ML-r2SCAN+rVV10 gives Ca2S3O5 (space group P-6) a ΔE_f of -2.07 eV per atom. ML-r2SCAN predicts that the Ni-Rh-Cu compound Ni6Rh5Cu (space group Cmmm, #65) has a ΔE_f of 0.04 eV per atom. ML-r2SCAN predicts that RhPO4 (rhodium(III) phosphate) (space group C2/m, #12) has a ΔE_f of -1.70 eV per atom. ML-r2SCAN predicts that the Y-Sc-In-Bi compound Y5Sc2In2Bi2 (space group Amm2, #38) has a ΔE_f of -0.68 eV per atom. ML-r2SCAN predicts that barium silver molybdenum sulfide (Ba2AgMoS6) (space group P2_1/c, #14) has a ΔE_f of -1.21 eV per atom. ML-r2SCAN predicts that Rb3ScF6 (rubidium hexafluoroscandate) (space group Fm-3m, #225) has a ΔE_f of -3.53 eV per atom. ML-r2SCAN predicts that Au4Ca3PdYbZn (space group R-3, #148) has a ΔE_f of -0.78 eV per atom. ML-r2SCAN+U predicts that Sr2MoO4 (space group Cmce) has a ΔE_f of -2.78 eV per atom. ML-r2SCAN gives N2O4Ta3Ti9Zr6 (space group P3m1, #156) a ΔE_f of -1.37 eV per atom. ML-r2SCAN gives In4Na8NbO20Sb3 (space group P2_1/m, #11) a ΔE_f of -1.96 eV per atom. ML-HSE06 predicts that barium scandium aluminum oxide (BaScAlO4) (space group Pnma, #62) has a ΔE_f of -3.26 eV per atom. ML-r2SCAN gives the Mn-Ni-Zn-Rh compound MnNiZnRh (space group Pmmm, #47) a ΔE_f of -0.36 eV per atom. ML-r2SCAN predicts that C12Mo3Pt2Ta8W3 (space group P-6m2, #187) has a ΔE_f of -0.45 eV per atom. ML-r2SCAN+rVV10 gives Al6Te14Mo3W3S6 (space group C2) a ΔE_f of -0.54 eV per atom. ML-r2SCAN gives PdGa6Ge2 (space group P-62m) a ΔE_f of -0.01 eV per atom. ML-r2SCAN+rVV10 gives F2Se4TlY3 (space group P-3m1, #164) a ΔE_f of -2.55 eV per atom.